Neural-network predictions

formula	functional	remark	n-SBH [eV]
C2/m Ni3Sn4(001) on I4/mmm Sr4P2O(001), fit 3	ML-r2SCAN+rVV10 with HSE06 band edges	this method failed a lab check	0.7